Ti<sub>6</sub>NiSb<sub>6</sub> (titanium nickel antimonide) [P-62m, hexagonal] by ML-r2SCAN meta-GGA => Fermi-level density of states 0.6 per eV per atom
Sc8W11ReN24 [Pmm2] by ML-r2SCAN meta-GGA => Fermi-level density of states 0.09 per eV per atom
AcPaPd<sub>2</sub>Si<sub>2</sub> (actinium protactinium palladium silicide) [P-3m1, trigonal] by ML-r2SCAN meta-GGA => Fermi-level density of states 0.7 per eV per atom
BaN<sub>4</sub>Sn [F-43m, cubic] by ML-r2SCAN meta-GGA => Fermi-level density of states 0.36 per eV per atom
La<sub>3</sub>CrAs<sub>5</sub> (lanthanum chromium arsenide) [P6<sub>3</sub>/mcm, hexagonal] by ML-r2SCAN meta-GGA => Fermi-level density of states 0.25 per eV per atom
Ba-Sr-Mg-Ag compound Ba<sub>16</sub>Sr<sub>2</sub>MgAg<sub>17</sub> [I4<sub>1</sub>22, tetragonal] by ML-r2SCAN meta-GGA => Fermi-level density of states 0.8 per eV per atom
Ca<sub>2</sub>Co(CN)<sub>2</sub> [Ibam, orthorhombic] by ML-r2SCAN meta-GGA => Fermi-level density of states 0.19 per eV per atom
Ca<sub>8</sub>In<sub>3</sub>Fe<sub>3</sub>Co<sub>4</sub>Pd [C2/m, monoclinic] by ML-r2SCAN meta-GGA => Fermi-level density of states 0.46 per eV per atom